{"compound": "hexagonal La3CuSiS7", "space_group": "P6_3", "system": "Zr substitutional on La (Zr_La)", "method": "ML-HSE06", "remark": "further charges may be stable", "donor level (1+/0) above Ev [eV]": 2.02}
{"compound": "cubic aluminium nitride", "space_group": "F-43m", "system": "vanadium substitutional on Al", "method": "ML-HSE06", "remark": "further charges may be stable", "donor level (1+/0) above Ev [eV]": 2.59}
{"compound": "monoclinic Sr2Y2O5", "space_group": "C2/m", "system": "Li substitutional on Sr (Li_Sr)", "method": "ML-HSE06", "remark": "further charges may be stable", "donor level (1+/0) above Ev [eV]": 0.54}
{"compound": "trirutile zinc tantalate", "system": "Cl substitutional on O (Cl_O)", "method": "ML-r2SCAN with HSE06 band edges", "remark": "further charges may be stable", "donor level (1+/0) above Ev [eV]": 3.92}
{"compound": "SiBAsO6", "space_group": "C2", "system": "O vacancy", "method": "ML-HSE06", "remark": "further charges may be stable", "donor level (1+/0) above Ev [eV]": 1.76}
{"compound": "monoclinic Fe2PtSe9", "space_group": "P2_1", "system": "vacancy on the Se sublattice (V_Se)", "method": "ML-HSE06", "remark": "further charges may be stable", "donor level (1+/0) above Ev [eV]": 0.38}
{"compound": "rhombohedral In6TeO12", "space_group": "R-3", "system": "Br substitutional on O (Br_O)", "method": "ML-HSE06", "remark": "further charges may be stable", "donor level (1+/0) above Ev [eV]": 2.92}
{"compound": "CdP2", "space_group": "I4122", "system": "S on P's site", "method": "ML-HSE06", "remark": "further charges may be stable", "donor level (1+/0) above Ev [eV]": 1.40}
{"compound": "orthorhombic CsZnPuTe3", "space_group": "Cmcm", "system": "N substitutional on Te (N_Te)", "method": "ML-HSE06", "remark": "further charges may be stable", "donor level (1+/0) above Ev [eV]": 0.10}
{"compound": "monoclinic gallia", "space_group": "C2/m", "system": "vacancy on the O sublattice (V_O)", "method": "ML-HSE06", "remark": "further charges may be stable", "donor level (1+/0) above Ev [eV]": 2.78}
{"compound": "orthorhombic ordered MgTe0.5S0.5", "space_group": "Pnma", "system": "Cu substitutional on S (Cu_S)", "method": "ML-r2SCAN with HSE06 band edges", "remark": "further charges may be stable", "donor level (1+/0) above Ev [eV]": 1.57}
{"compound": "triclinic LaWOCl2", "space_group": "P1", "system": "vacancy on the Cl sublattice (V_Cl)", "method": "ML-DD-RSH-CAM", "remark": "further charges may be stable", "donor level (1+/0) above Ev [eV]": 1.46}
{"compound": "monoclinic RbGaCr2O8", "space_group": "C2/m", "system": "Sb substitutional on Cr (Sb_Cr)", "method": "ML-HSE06", "remark": "further charges may be stable", "donor level (1+/0) above Ev [eV]": 1.57}
{"compound": "Si2O3S", "space_group": "P21", "system": "N on O's site", "method": "ML-HSE06", "remark": "further charges may be stable", "donor level (1+/0) above Ev [eV]": 0.51}
{"compound": "ZnCd4Te5", "space_group": "I-4m2", "system": "Cu on Zn's site", "method": "ML-HSE06", "remark": "further charges may be stable", "donor level (1+/0) above Ev [eV]": 0.01}
{"compound": "Na4GeO4", "space_group": "P-1", "system": "F on O's site", "method": "ML-HSE06", "remark": "further charges may be stable", "donor level (1+/0) above Ev [eV]": 3.69}
{"compound": "monoclinic ordered In0.25Ga0.75N", "space_group": "Cm", "system": "H in an interstitial position (H_i)", "method": "ML-HSE06", "remark": "further charges may be stable", "donor level (1+/0) above Ev [eV]": 2.16}
{"compound": "cubic Ca3PF3", "space_group": "Pm-3m", "system": "vacancy on the F sublattice (V_F)", "method": "ML-HSE06", "remark": "further charges may be stable", "donor level (1+/0) above Ev [eV]": 1.42}
{"compound": "orthorhombic InAsS", "space_group": "Pnma", "system": "F substitutional on S (F_S)", "method": "ML-HSE06", "remark": "further charges may be stable", "donor level (1+/0) above Ev [eV]": 1.09}
{"compound": "MgIn2O4", "space_group": "Fd-3m", "system": "interstitial H", "method": "ML-DD-RSH-CAM", "remark": "further charges may be stable", "donor level (1+/0) above Ev [eV]": 4.98}
{"compound": "tetragonal Tl3GeTe3", "space_group": "P4/nbm", "system": "Ge antisite on the Tl site (Ge_Tl)", "method": "ML-HSE06", "remark": "further charges may be stable", "donor level (1+/0) above Ev [eV]": 0.61}
{"compound": "BiRhSe", "space_group": "P213", "system": "Br on Se's site", "method": "ML-r2SCAN with HSE06 band edges", "remark": "further charges may be stable", "donor level (1+/0) above Ev [eV]": 0.68}
{"compound": "CdS", "space_group": "Fm-3m", "system": "Ga on Cd's site", "method": "ML-r2SCAN with HSE06 band edges", "remark": "further charges may be stable", "donor level (1+/0) above Ev [eV]": 1.18}
{"compound": "cubic ordered Hg0.25Zn0.75Te", "space_group": "P-43m", "system": "Nd substitutional on Hg (Nd_Hg)", "method": "ML-HSE06", "remark": "further charges may be stable; 4f levels left out", "donor level (1+/0) above Ev [eV]": 1.51}
{"compound": "Rb6BaSi8O20", "space_group": "P4/mbm", "system": "B on Si's site", "method": "ML-HSE06", "remark": "further charges may be stable", "donor level (1+/0) above Ev [eV]": 0.45}
{"compound": "monoclinic Cu2CdSiSeS3", "space_group": "Cm", "system": "Pr substitutional on Cd (Pr_Cd)", "method": "ML-r2SCAN with HSE06 band edges", "remark": "further charges may be stable; 4f levels left out", "donor level (1+/0) above Ev [eV]": 1.99}
{"compound": "rhombohedral MgScReN4", "space_group": "R3", "system": "vacancy on the N sublattice (V_N)", "method": "ML-DD-RSH-CAM", "remark": "further charges may be stable", "donor level (1+/0) above Ev [eV]": 2.95}
{"compound": "monoclinic ordered SiSe0.5S1.5", "space_group": "Cm", "system": "As substitutional on Si (As_Si)", "method": "ML-r2SCAN+rVV10 with HSE06 band edges", "remark": "further charges may be stable", "donor level (1+/0) above Ev [eV]": 1.33}
{"compound": "monoclinic Ag6B2Te3S3", "space_group": "C2/m", "system": "Ag interstitial (Ag_i)", "method": "ML-DD-RSH-CAM", "remark": "further charges may be stable", "donor level (1+/0) above Ev [eV]": 1.50}
{"compound": "Lu2WO6", "space_group": "P212121", "system": "O vacancy", "method": "ML-DD-RSH-CAM", "remark": "further charges may be stable", "donor level (1+/0) above Ev [eV]": 4.96}
{"compound": "orthorhombic thallous formate", "space_group": "Pnna", "system": "Pb substitutional on Tl (Pb_Tl)", "method": "ML-r2SCAN with HSE06 band edges", "remark": "further charges may be stable", "donor level (1+/0) above Ev [eV]": 3.48}